Estimates, from a fitted model

Answer: the room-temperature ML-estimated heat of formation of Al4O4Sn is -2.1 eV/atom.
Right, the ML-estimated energy of formation of Mg9Ru is -0.16 eV/atom.